Compound & Space group & System & Functional & Remark & Result \\
\hline
V$_{12}$MnAl$_3$ & Pmmm, #47 & (011) slab & ML-r2SCAN & - & surface energy σ 2.48 J/m2 \\
C$_3$Sb$_5$As & P$\bar{3}$, #147 & - & ML-r2SCAN+rVV10 & - & shear modulus μ 25.0 GPa \\
MnIn$_{12}$ & Im$\bar{3}$, #204 & In vacancy diffusion, path: the easiest & ML-r2SCAN on a learned potential's paths & - & diffusion barrier 0.33 eV \\
a-HfO$_2$ covered by La$_3$Sb & - & - & ML-r2SCAN & a learned potential made the glass & unrelaxed interfacial separation energy per unit area 2.93 J/m2 \\